# Estimates from a network trained on simulations for possibly hypothetical materials

When Ru (0001) on top of TaN-terminated Ta₂N (10−11) is calculated with ML-r2SCAN+rVV10 (remark: this method failed a lab check), the work of adhesion (at most twice the metal's surface energy) is 3.58 J/m². When Pb (111) on top of BaF₂ (111) is calculated with ML-r2SCAN+rVV10 (remark: this method failed a lab check), the work of adhesion (at most twice the metal's surface energy) is 0.292 J/m². When Rh(111) on C(111) (diamond structure) is calculated with ML-r2SCAN+rVV10 (remark: this method failed a lab check), the work of adhesion (at most twice the metal's surface energy) is 2.49 J/m². When Ga (010) on top of Al-terminated V₂AlC (0001) is calculated with ML-r2SCAN+rVV10 (remark: this method failed a lab check), the work of adhesion (at most twice the metal's surface energy) is 2.05 J/m². When Na (110) on top of Ni₂Si (100) is calculated with ML-r2SCAN+rVV10 (remark: this method failed a lab check), the work of adhesion (at most twice the metal's surface energy) is 0.54 J/m². When Ba (110) on top of Ti-terminated Ti₅Si₃ (0001) is calculated with ML-r2SCAN+rVV10 (remark: this method failed a lab check), the work of adhesion (at most twice the metal's surface energy) is 0.81 J/m². We ran ML-r2SCAN+rVV10 on Ga (010) on top of Ti-terminated Ti₂AlC (0001) (remark: this method failed a lab check) and found that its work of adhesion (at most twice the metal's surface energy) is 2.63 J/m². We ran ML-r2SCAN+rVV10 on Pt (111) on top of PtSi (111) (remark: this method failed a lab check) and found that its work of adhesion (at most twice the metal's surface energy) is 3.61 J/m². We ran ML-r2SCAN+rVV10 on RuAl (110) on top of SrO-terminated SrTiO₃ (001) (remark: this method failed a lab check) and found that its work of adhesion (at most twice the metal's surface energy) is 0.96 J/m². When Mg(0001) on InTaO4(010) (wolframite structure) is calculated with ML-r2SCAN+rVV10 (remark: this method failed a lab check), the work of adhesion (at most twice the metal's surface energy) is 1.36 J/m². We ran ML-r2SCAN+rVV10 on CuAu(101) on C-ended MoC(0001) (tungsten carbide structure) (remark: this method failed a lab check) and found that its work of adhesion (at most twice the metal's surface energy) is 2.69 J/m². We ran ML-r2SCAN+rVV10 on Sb (0001) on top of Re-terminated ReB₂ (0001) (remark: this method failed a lab check) and found that its work of adhesion (at most twice the metal's surface energy) is 0.61 J/m². When Nb (110) on top of MoB₂ (01−12) is calculated with ML-r2SCAN+rVV10 (remark: this method failed a lab check), the work of adhesion (at most twice the metal's surface energy) is 4.58 J/m². When Al₃Sc (111) on top of B-terminated TaB₂ (0001) is calculated with ML-r2SCAN+rVV10 (remark: this method failed a lab check), the work of adhesion (at most twice the metal's surface energy) is 2.79 J/m². We ran ML-r2SCAN+rVV10 on Pd (001) on top of W₂C (101) (remark: this method failed a lab check) and found that its work of adhesion (at most twice the metal's surface energy) is 4.25 J/m². We ran ML-r2SCAN+rVV10 on Al (111) on top of NiSi₂ (110) (remark: this method failed a lab check) and found that its work of adhesion (at most twice the metal's surface energy) is 1.96 J/m². We ran ML-r2SCAN+rVV10 on Pt (111) on top of B-terminated NbB₂ (0001) (remark: this method failed a lab check) and found that its work of adhesion (at most twice the metal's surface energy) is 4.10 J/m². When Al (001) on top of TiAl-terminated Ti₃AlN (111) is calculated with ML-r2SCAN+rVV10 (remark: this method failed a lab check), the work of adhesion (at most twice the metal's surface energy) is 2.38 J/m². When Sn (100) on top of B₂O₃ (01−11) is calculated with ML-r2SCAN+rVV10 (remark: this method failed a lab check), the work of adhesion (at most twice the metal's surface energy) is 0.234 J/m². We ran ML-r2SCAN+rVV10 on Zr (0001) on top of CaCO₃ (10−14) (remark: this method failed a lab check) and found that its work of adhesion (at most twice the metal's surface energy) is 1.21 J/m². We ran ML-r2SCAN+rVV10 on Os(0001) on C(0001) (graphite structure) (remark: this method failed a lab check) and found that its work of adhesion (at most twice the metal's surface energy) is 0.61 J/m². When Ru (0001) on top of B-terminated ReB₂ (0001) is calculated with ML-r2SCAN+rVV10 (remark: this method failed a lab check), the work of adhesion (at most twice the metal's surface energy) is 4.07 J/m². When CuZn (110) on top of TeO₂ (100) is calculated with ML-r2SCAN+rVV10 (remark: this method failed a lab check), the work of adhesion (at most twice the metal's surface energy) is 0.61 J/m². When Al(111) on IrO2(110) (rutile structure) is calculated with ML-r2SCAN+rVV10 (remark: this method failed a lab check), the work of adhesion (at most twice the metal's surface energy) is 2.21 J/m². When Fe (110) on top of baddeleyite-type HfO₂ (−111) is calculated with ML-r2SCAN+rVV10 (remark: this method failed a lab check), the work of adhesion (at most twice the metal's surface energy) is 1.69 J/m². When Mo (110) on top of Ni₂B (101) is calculated with ML-r2SCAN+rVV10 (remark: this method failed a lab check), the work of adhesion (at most twice the metal's surface energy) is 5.1 J/m². We ran ML-r2SCAN+rVV10 on Sb (0001) on top of IrO₂ (101) (remark: this method failed a lab check) and found that its work of adhesion (at most twice the metal's surface energy) is 0.62 J/m². We ran ML-r2SCAN+rVV10 on Pd(111) on Sc2O3(110) (bixbyite structure) (remark: this method failed a lab check) and found that its work of adhesion (at most twice the metal's surface energy) is 1.37 J/m². When Pt₃Sn (111) on top of TaN-terminated Ta₂N (10−11) is calculated with ML-r2SCAN+rVV10 (remark: this method failed a lab check), the work of adhesion (at most twice the metal's surface energy) is 2.98 J/m². We ran ML-r2SCAN+rVV10 on Ir(001) on Ga2O3(100) (β-gallia structure) (remark: this method failed a lab check) and found that its work of adhesion (at most twice the metal's surface energy) is 1.16 J/m². We ran ML-r2SCAN+rVV10 on Ta(110) on LiGaO2(100) (β-NaFeO2 structure) (remark: this method failed a lab check) and found that its work of adhesion (at most twice the metal's surface energy) is 2.91 J/m². When La (001) on top of TaC (110) is calculated with ML-r2SCAN+rVV10 (remark: this method failed a lab check), the work of adhesion (at most twice the metal's surface energy) is 1.68 J/m².